Learned estimates of DFT results for possibly hypothetical materials

Ccce AuSn4 (010) grown on P2_13 cobalt monosilicide (100) by ML-r2SCAN+rVV10 => contact potential -0.3 eV
rhombohedral La6MoO12(21-31) surface [R-3] by ML-r2SCAN meta-GGA => filled surface states above valence top 0.38 eV
In2HfO5 [Pnma] by ML-r2SCAN meta-GGA => vibrational free energy (100 K) 58 meV/atom
orthorhombic ZnBeP2ON4 [Cmc2_1] by ML-PBEsol+U => refractive index 2.1
Ca2Ag2TeSeF2 [P4mm] by ML-r2SCAN meta-GGA => strongest infrared line's intensity 841 km/mol
tetragonal Zr2Ni3Mn2 [I4/mmm] by ML-r2SCAN meta-GGA => plasmonic quality −ε1/ε2 at 633 nm 0.0
triclinic Ti2N2O [P-1] by ML-r2SCAN shifted to the HSE06 gap => refractive index at 589 nm 3.4
amorphous Ag7Ge61S32 by ML-r2SCAN+rVV10 (remark: a learned potential made the glass) => mean bond length 2.46 Å
trigonal BaSn(PO4)2 [P-3m1] by ML-HSE06 hybrid DFT => birefringence 0.02
orthorhombic Sc3Rh [Cmcm] by ML-r2SCAN meta-GGA => reflectance (650 nm) 54 %
tetragonal Pd9CoBi2 [P4/mmm] by ML-r2SCAN meta-GGA => states at Fermi level with spin-orbit coupling 0.44 per eV per atom
orthorhombic AlH3NF3 [Aem2] by ML-r2SCAN with spin–orbit coupling => valence spin splitting 0.1 meV